Machine-learning estimates, not calculations

HfO2 (space group Pca21), nearest-neighbour configuration of Cu occupying one Hf site and one C atom in place of a host O atom by surrogate HSE06 -> binding energy (positive if they attract) (between neutral defects) 7.06 eV